Estimates, from a fitted model

Columns: ML-estimated static relative permittivity; ML-estimated elastic modulus [gigapascals]
SmTiNbS6 39.3, 77
Ca2CoTe2O7 [No. 113] 10.8, 71
Ba4GdB3O10 11.8, 90
CsH9C2SN4O3 5.3, 17
Cd6SiS8 10.6, 53
Ca3Yb4O9 18.5, 160
YCl5 4.76, 15
Ba2ZnPt2O7 13.0, 110
RhYbO3 [No. 62] 16.6, 190
BeAs2 11.8, 120
Rb2MnAl2P2O9 6.4, 75
K3Bi2H2Br11 11.6, 17
PbS2 63, 63
Zn2AsH2CO7 7.7, 72
Eu2S3 15.9, 80
Li14Mn2O9 9.4, 140
TbZrSbO6 17.6, 200
Zn2W3O8 13.1, 200
TbGa3(BO3)4 11.7, 190
Sr2MnTeO6 14.8, 150
Ba2CaSi2O7 10.6, 110
EuHF 9.7, 80
Ti0.25Zr0.25Hf0.25Sn0.2Ge0.05O2 26.8, 200
Pr2WSe3O12 14.6, 76
Ca0.3Sr0.7MnO3 39.5, 220
CsHf2SbP4O16 12.5, 80
Sr1.8Ba0.2ZnTeO6 15.3, 140
inverse trirutile TeMn2O6 [No. 136] 14.6, 220
Ru2YbO6 27.9, 180
CaPdO2 12.8, 150
SmTiNbO6 33.5, 180
Sr3MnNb2O9 40.5, 180